Crystal & Space group & Case & Theory & Remark & Trap level Et − Ev (0/-) [eV] \\
\hline
CdIn4P4Se & R3m, no. 160 & Y(In) & ML-HSE06 hybrid DFT & further charges may be stable & 1.9 \\
ZnSiAsP & I212121 & Co on Zn's site & ML-HSE06 hybrid DFT & further charges may be stable & 1.3 \\
SbB2O4F & P32, no. 145 & O(F) & ML-HSE06 hybrid DFT & further charges may be stable & 1.4 \\
CaMgSi & Pnma, no. 62 & Ni(Mg) & ML-DD-RSH-CAM & further charges may be stable & 0.0 \\
Cu2WO4 & P-1, no. 2 & Nb(W) & ML-HSE06 hybrid DFT & further charges may be stable & 0.7 \\
Ba4Sb6O19 & I23, no. 197 & Sn(Sb) & ML-r2SCAN with HSE06 band edges & further charges may be stable & 1.0 \\
CuMg2InS4 & I-42m, no. 121 & N(S) & ML-HSE06 hybrid DFT & further charges may be stable & 1.0 \\
LiInO2 & I4/m, no. 87 & O(In) & ML-r2SCAN+rVV10 with HSE06 band edges & further charges may be stable & 2.2 \\
BaZn3S4 & P-43m, no. 215 & Sr(Ba) & ML-r2SCAN with HSE06 band edges & further charges may be stable & 3.0 \\
BaCu2S2 & Pnma & Ba vacancy & ML-HSE06 hybrid DFT & further charges may be stable & 0.0 \\
Ba(PF6)2 & P1, no. 1 & V(F) & ML-r2SCAN+rVV10 with HSE06 band edges & further charges may be stable & 6.6 \\
SrLaMgAsO6 & Pc & O vacancy & ML-HSE06 hybrid DFT & further charges may be stable & 4.7 \\
Y3Al5O12 & Ia-3d & Mg on Y's site & ML-HSE06 hybrid DFT & further charges may be stable & 1.0 \\
SiRh4S6O2 & Imma, no. 74 & Al(Si) & ML-r2SCAN with HSE06 band edges & further charges may be stable & 0.1 \\
CrP3O9 & Cc, no. 9 & P(Cr) & ML-r2SCAN with HSE06 band edges & further charges may be stable & 4.5 \\
ordered Sn0.4Ge0.6Se0.5S0.5 & Pnma, no. 62 & Ga(Ge) & ML-HSE06 hybrid DFT & further charges may be stable & 0.4 \\